compound, method, remark, electron Schottky barrier [eV]
SrPd5 (10-10) contact on AlN (0001)A, ML-r2SCAN+rVV10 with HSE06 band edges, this method failed a lab check, 3.4
Fm-3m Cu(110) on Pnma SrCaGe(001), ML-r2SCAN+rVV10 with HSE06 band edges, this method failed a lab check, 0.5
Cu (111) contact on YCuO2 (10-10), ML-r2SCAN+rVV10 with HSE06 band edges, this method failed a lab check, 1.9
PtCoO2 (0001) contact on SrAl4O7 (100), ML-r2SCAN+rVV10 with HSE06 band edges, this method failed a lab check, 1.9
Fm-3m TaN(100) on F-43m AlSb(110), ML-r2SCAN+rVV10 with HSE06 band edges, this method failed a lab check, 1.2
TaRu (101) contact on BaSb2O6 (11-20), ML-r2SCAN+rVV10 with HSE06 band edges, this method failed a lab check, 0.6
TaMoN (001) contact on SiC (110) [F-43m], ML-r2SCAN+rVV10 with HSE06 band edges, this method failed a lab check, 0.8
HoMg (100) contact on hexagonal BN (0001), ML-r2SCAN+rVV10 with HSE06 band edges, this method failed a lab check; 4f levels left out, 1.2